Estimated by a model fitted to DFT

Compound & Space group & System & Functional & Remark & Result \\
\hline
baddeleyite-type HfO2 & - & hafnium-site magnesium adjacent to hafnium-site beryllium (MgHf–BeHf) & ML-predicted HSE06 & shallow levels aren't counted & (0/1−) acceptor level above the valence band 1.44 eV \\
alpha-Al2O3 & R-3c & La on Al's site next to interstitial C & ML-estimated HSE06 & shallow levels aren't counted & (1−/2−) double acceptor level above the valence band 5.58 eV \\
GaN & - & gallium-site zinc adjacent to gallium-site copper (ZnGa–CuGa) & estimated HSE06 & shallow levels aren't counted & (1+/0) donor level above the valence band 0.02 eV \\
4H-SiC & - & lithium interstitial defect adjacent to carbon-site chlorine (Li_i–Cl_C) & estimated HSE06 & shallow levels aren't counted & (2+/1+) double donor level above the valence band 2.3 eV \\